Machine-learning estimates, not calculations

surrogate r2SCAN+rVV10 predicts that indium (001) covered by aluminum (100) has a work of separation of 1.27 J/m². surrogate r2SCAN+rVV10 predicts that silver (111) covered by LiZn (100) has a work of separation of 1.83 J/m². surrogate r2SCAN+rVV10 predicts that rubidium tetrafluoroaluminate (100) covered by indium(I) iodide (010) has a work of separation of 0.24 J/m². surrogate r2SCAN+rVV10 gives Pm-3m PrB6(111) on Pnma Ca2Ge(100) (remark: this method failed a lab check: work of separation) a work of separation of 1 J/m². surrogate r2SCAN+rVV10 gives InGaSb2 (100) [zincblende (110)] covered by ditantalum silicide (211) (remark: this method failed a lab check: work of separation) a work of separation of 1.97 J/m². surrogate r2SCAN+rVV10 gives PtIn2 (111) covered by cobalt aluminide (110) a work of separation of 2.21 J/m². surrogate r2SCAN+rVV10 gives Fm-3m Pt(110) on Pm-3m Ca3SnO(110) (remark: this method failed a lab check: work of separation) a work of separation of 3.04 J/m². surrogate r2SCAN+rVV10 predicts that titanium disilicide (021) [Cmcm] covered by PtTe (0001) has a work of separation of 0.86 J/m². surrogate r2SCAN+rVV10 gives barium orthostannate (001) covered by ThNi2 (10-11) (remark: this method failed a lab check: work of separation) a work of separation of 1.13 J/m². surrogate r2SCAN+rVV10 predicts that I-43d Y2C3(100) on Fm-3m MnSe(100) (remark: this method failed a lab check: work of separation) has a work of separation of 1.4 J/m². surrogate r2SCAN+rVV10 gives Pt3Sn (111) on a tantalum pentoxide (110) substrate (remark: this method failed a lab check: a work of adhesion's change between two substrates) a work of separation of 1.05 J/m². surrogate r2SCAN+rVV10 gives Ir3Si4 (100) covered by nickel germanide (101) a work of separation of 2.97 J/m².